Machine-learning estimates for materials that may not exist:

Crystal  Symmetry  System  Method  Remark  Result
AgNa2AsO4  Pmn21  -  ML-r²SCAN  -  estimated gap slope with log volume -1.03 eV
AuRu4Sc  F-43m  -  ML-r²SCAN  -  elastic constant (C44) 86.1 GPa
Ag6V2Mg5S6O5  P1  -  ML-r²SCAN  -  largest clamped film e31f 0.64 C/m²
KCs2Br7  I4/mmm  -  ML-HSE  -  estimated band gap with spin-orbit coupling 2.51 eV
ZnBi2Se2S2  R-3m  -  ML-r2SCAN+D4  -  density 6.58 g/cm³
InNi2Y5  Pm-3n  -  ML-r²SCAN  -  spin polarisation of current -5 %
InLa3S6  Pmn21  -  ML-r²SCAN  -  r2SCAN gap without the coupling 1.88 eV
Pt20Bi2Ni3Zr25  R3  -  ML-r²SCAN  -  absorption of a small sphere in water (400 to 700 nm) 14.4 μm²/μm³
GaPd3Sb2  P21/m  -  ML-r²SCAN  -  interband ε2 (3 eV) 11.1
NbTaSb6O16  R-3c  -  ML-r2SCAN and HSE06  -  strongest infrared line 483 cm-1
MnRhGa4Ge2  P4/mmm  -  ML-r²SCAN  -  width of hyperbolic range 0.000 eV
CaMg2Ga5Ag5  Imm2  -  ML-r²SCAN  -  wavelength (dip in reflectance) 541 nm
Zr11Mg2  R-3m  -  ML-r²SCAN  -  resistivity times mean free path along worst axis 31.3 ×10⁻¹⁶ Ω m²
Au2Ca5O8  I4/mmm  -  ML-r²SCAN  -  total infrared intensity 8592 km/mol
Sm3(BO3)Se3  P-1  -  ML-r²SCAN  -  vibrational free energy (50 K) 56.7 meV/atom
K2Hf3OF12  R-3m  -  ML-r²SCAN  -  elastic constant (C44) 32.4 GPa
CuCaAs  P63/mmc  Cu_Ca center  ML-r2SCAN with HSE06 band edges  further charges may be stable  transition level below conduction band (0/-1) 0.47 eV
CrBaAs2  Imm2  -  ML-r²SCAN  -  hydrostatic bulk modulus 46 GPa
YNO3  R3c  -  ML-r2SCAN shifted to the HSE06 gap  -  refractive index at 589 nm (across c) 1.79
LuB2 on diamond(110)  -  -  ML-r2SCAN with HSE06 band edges  this method failed a lab check  hole barrier 0.95 eV
SnO2(110)/CdSiAs2(110)  -  -  ML-r2SCAN+rVV10 with HSE06 band edges  -  conduction offset (film less substrate) -1.37 eV
Rb2NaAsSe4  Fddd  -  ML-r2SCAN+rVV10  -  Young's modulus 18.0 GPa
In3TiLa  C2/m  -  ML-r²SCAN  -  absorption of a small sphere in water (700 to 1350 nm) 4.15 μm²/μm³
ZnCu9Mg2  P4/mmm  -  ML-r²SCAN  -  resistivity times mean free path along best axis 8.0 ×10⁻¹⁶ Ω m²
NaGdZn2(BF4)8  C2/m  -  ML-r2SCAN+rVV10  -  largest atomic moment 6.9 μB
Lu2Ti2O7(110)/CaSe(100)  -  -  ML-r2SCAN+rVV10 with HSE06 band edges  -  conduction offset (film less substrate) -0.99 eV
WBaB2  Pnma  -  ML-r²SCAN  -  permittivity at 633 nm (ε1) 3.8
Mg5Al3O9F  Cm  -  ML-r²SCAN  -  largest thickness coupling k2 0.75 %
gallium antimonate (GaSbO4)  I41md  -  ML-r²SCAN  -  estimated gap slope with log volume -9.83 eV
InxGa1−xAs (x = 0.3125)/InxGa1−xP (x = 0.875) heterojunction, pseudomorphic on Ge(110)  -  -  ML-HSE06 with spin–orbit coupling  -  estimated second layer's gap 1.49 eV
AuPdIn2  P4/mmm  -  ML-r²SCAN  -  elastic constant (C44) 24.1 GPa
PuTlLiCl6  P-31c  -  ML-r2SCAN+U+rVV10  -  estimated least direct gap 1.05 eV